Estimated by a model fitted to DFT

monoclinic HfO2 in P21/c, vacancy of Hf next to interstitial K by surrogate HSE (remark: shallow levels aren't counted) → ε(3−/1−) − E_v 1.91 eV
Si, As diffusing interstitially, q=+3 by ML-estimated r²SCAN → migration barrier 1.41 eV
4H-SiC in No. 186, Cl–F defect pair (Cl(C)–F(C)) by estimated HSE → pairing energy for (Cl(C)–F(C)) (q = +2) from Cl(C) (q = +1) + F(C) (q = +1) (positive if bound) 1.2 eV
GaAs, B–Cl defect pair (B(Ga)–Cl(i)) by surrogate HSE (remark: shallow levels aren't counted) → acceptor ionization energy (1−/0) 0.8 eV